According to ML-DFT-r2SCAN, Hf2Rh3Mn in R-3m, rhombohedral has a degree of transport spin polarisation of 1 %.
At the ML-r2SCAN+rVV10 level, Ag2CuSiTe4 in I-4, tetragonal shows a second-order elastic constant C33 of 59 GPa.
According to ML-r2SCAN+rVV10 and r2SCAN, MgZnGe2As4 in I-4, tetragonal has a piezoelectric stress coefficient e33 maximized over crystal orientation of 0.05 C/m².
At the ML-DFT-r2SCAN level, Sr2NiZr4Sb3 in P-4m2, tetragonal shows a DOS at EF of 0.556 per eV per atom.
According to ML-DFT-r2SCAN, LaPt2SnGe in Cmmm, orthorhombic has a density of states at the Fermi level with spin-orbit coupling of 0.457 per eV per atom.
At the ML-DFT-r2SCAN level, Ta7VGa8Sn8 in P3, trigonal shows a volume-normalised absorption cross-section of a small spherical particle in water over 400–700 nm of 10.3 μm²/μm³.
According to ML-r2SCAN+rVV10, C12H14ZnF2N2O8 in C2/m has a predicted dE_g/d ln V of 1.06 eV.
According to ML-DFT-r2SCAN, Rb4Sn4(Au2O4)3F6 in P-1, triclinic has a predicted aV (lowest direct gap) of 0.22 eV.
According to ML-DFT-r2SCAN, MnCo2Ga3 in P6/mmm, hexagonal has a real part of the dielectric function at 633 nm of 1.2.
At the ML-r2SCAN+U level, LaCoO3 in P41212 shows a frequency of the highest polar LO mode of 670 cm⁻¹.
According to ML-r2SCAN+U+rVV10 shifted to the HSE06 gap, CaNiCl2F2 in I4/mcm, tetragonal has a lowest photon energy with direct absorption coefficient α_dir ≥ 1 μm⁻¹ of 4.81 eV.
At the ML-DFT-r2SCAN level, Sc2Al3Zn10W5 in P3m1 shows a DOS at EF of 0.352 per eV per atom.
At the ML-r2SCAN+rVV10 level, an antifluorite Na2O(111)/trigonal MgBe2N2(0001) stack shows a minimum atom–atom distance between film and substrate of 2.04 angstrom.
At the ML-DFT-r2SCAN level, orthorhombic perovskite PrRuO3 (remark: 4f moments left out) shows a maximum on-site magnetic moment of 0.60 μB.
According to ML-DFT-r2SCAN, La2NbCu3Ge4 in P-4m2, tetragonal has a visible light transmission (VLT) through a 10 nm film of 22.8 %.
At the ML-DFT-r2SCAN level, Sr2Ag3Mg in Cm, monoclinic shows a second-order elastic constant C66 of 17.6 GPa.
According to ML-DFT-r2SCAN, Ni7As2Se in I4/mmm, tetragonal has an interband contribution to ε2 at 0.75 eV of 46.4.
At the ML-DFT-r2SCAN level, HfNbCGe in P63mc, hexagonal shows a second-order elastic constant C33 of 311 GPa.
According to ML-DFT-r2SCAN, Nb3Ge10W3 in P-421m, tetragonal has an interband contribution to ε2 at 0.5 eV of 30.2.
At the ML-r2SCAN+rVV10 level, Ba2GeSe3S in P21/m shows an energy separation between the two highest valence bands of 0.090 eV.
According to ML-r2SCAN+rVV10, Ni3Ge10As6S16 in P2/c has a minimum unscreened plasma frequency of 0.11 eV.
At the ML-DFT-r2SCAN level, Hf3Zr3PdBi2 in P-62m shows an average elastic wave velocity vm of 2.63 km s⁻¹.
According to ML-DFT-r2SCAN, Ra2GdCu2TaO8 in P4/mmm, tetragonal has an effective mass of holes in the a–b plane of 0.44 mₑ.
At the ML-DFT-r2SCAN level, Ti4CH3 in R-3m, rhombohedral shows a maximum plasma energy ħω_p of 3.30 eV.